# Output of a DFT surrogate for known or invented materials (not calculations)

rock-salt AlN, substitutional S impurity at the N site | ML-HSE06 (remark: further charges may be stable) | (0/-1) CTL above the VBM 5.99 eV
ordered Cd₀.₇₅Hg₀.₂₅Te in #215, Te-on-Hg antisite | ML-DD-RSH-CAM (remark: further charges may be stable) | (0/-1) CTL above the VBM 1.34 eV
In3Ga5O12 in Ia-3d, F on O's site | ML-HSE06 (remark: further charges may be stable) | (0/-1) CTL above the VBM 3.87 eV
PdSeO3 in C2/m, C on O's site | ML-r2SCAN+rVV10 with HSE06 band edges (remark: further charges may be stable) | (0/-1) CTL above the VBM 1.53 eV
GaNbWS₅ in #186, substitutional Mn impurity at the Ga site | ML-HSE06 (remark: further charges may be stable) | (0/-1) CTL above the VBM 0.45 eV
LiAlGe in #216, substitutional Mg impurity at the Al site | ML-HSE06 (remark: further charges may be stable) | (0/-1) CTL above the VBM 0.02 eV
Ba2Ca4Mg3Sb4As2 in Ibam, Pr on Ca's site | ML-HSE06 (remark: further charges may be stable; 4f levels left out) | (0/-1) CTL above the VBM 1.37 eV
BiScTe₃ in #160, substitutional Si impurity at the Bi site | ML-r2SCAN+rVV10 with HSE06 band edges (remark: further charges may be stable) | (0/-1) CTL above the VBM 0.11 eV
BaMg(CO3)2 in R-3c, K on Ba's site | ML-r2SCAN with HSE06 band edges (remark: further charges may be stable) | (0/-1) CTL above the VBM 1.36 eV
C₈H₄F₃P in #14, P-site vacancy | ML-DD-RSH-CAM (remark: further charges may be stable) | (0/-1) CTL above the VBM 4.52 eV
AuCl in I41/amd, Te on Cl's site | ML-HSE06 (remark: further charges may be stable) | (0/-1) CTL above the VBM 1.16 eV
YCuO2 in P63/mmc, interstitial H | ML-HSE06 (remark: further charges may be stable) | (0/-1) CTL above the VBM 2.13 eV
Ca₄AcO(BO₃)₃ in #8, substitutional Li impurity at the Ca site | ML-DD-RSH-CAM (remark: further charges may be stable) | (0/-1) CTL above the VBM 2.29 eV
HfS₂ in #164, substitutional Nb impurity at the Hf site | ML-r2SCAN+rVV10 with HSE06 band edges (remark: further charges may be stable) | (0/-1) CTL above the VBM 1.47 eV
LiBeN in #14, substitutional Si impurity at the N site | ML-HSE06 (remark: further charges may be stable) | (0/-1) CTL above the VBM 2.49 eV
ordered In₀.₂₅Ga₁.₇₅O₃ in #2, substitutional B impurity at the In site | ML-r2SCAN with HSE06 band edges (remark: further charges may be stable) | (0/-1) CTL above the VBM 4.44 eV
Y₂O₂(O₂) in #12, substitutional N impurity at the O site | ML-r2SCAN with HSE06 band edges (remark: further charges may be stable) | (0/-1) CTL above the VBM 2.76 eV
PaBO₂Se in #36, substitutional Cr impurity at the Pa site | ML-r2SCAN with HSE06 band edges (remark: further charges may be stable) | (0/-1) CTL above the VBM 0.73 eV
Ca₄TiN₄ in #2, substitutional Co impurity at the Ti site | ML-HSE06 (remark: further charges may be stable) | (0/-1) CTL above the VBM 1.29 eV
Sr₅P₂O₂ in #2, O-site vacancy | ML-r2SCAN+rVV10 with HSE06 band edges (remark: further charges may be stable) | (0/-1) CTL above the VBM 2.06 eV
EuCuTeF in #129, Te-site vacancy | ML-r2SCAN with HSE06 band edges (remark: further charges may be stable) | (0/-1) CTL above the VBM 1.51 eV
Ba3Sr3Sb2N2 in P63/mmc, C on Sb's site | ML-HSE06 (remark: further charges may be stable) | (0/-1) CTL above the VBM 0.86 eV
Bi₂WO₆ in #29, substitutional vanadium impurity at the W site | ML-HSE06 (remark: further charges may be stable) | (0/-1) CTL above the VBM 0.81 eV
Sr₂CuO₂I in #166, Cu-on-Sr antisite | ML-HSE06 (remark: further charges may be stable) | (0/-1) CTL above the VBM 1.46 eV